SrBAsO5 in P31, Li on As's site
functional: ML-DD-RSH-CAM
remark: further charges may be stable
ε(0/−) − E_v: 3.51 eV